Machine-learning estimates, not calculations

At the estimated HSE06 hybrid DFT level, a pair made of Na in an interstitial position and a Sn atom occupying a Hf lattice site (Na_{i}–Sn_{Hf}) in monoclinic HfO2 shows a binding energy (positive if they attract) (Fermi level at mid-gap) of 0.19 eV.